Estimates for ideal, clean interfaces

P4/nmm PrOI(001) on Fm-3m Rb2O(111) by surrogate r2SCAN+rVV10 => work of separation 0.2 J/m²
trigonal NiTe2(0001) on a hexagonal ZrB2(10-11) substrate by surrogate r2SCAN+rVV10 => work of separation 1.48 J/m²
orthorhombic Ru4Si3(001) on a monoclinic Ga2Se3(010) substrate by surrogate r2SCAN+rVV10 (remark: this method failed a lab check: work of separation) => work of separation 1.77 J/m²
cubic PbS(110) on a monoclinic HfS3(001) substrate by surrogate r2SCAN+rVV10 => work of separation 0.34 J/m²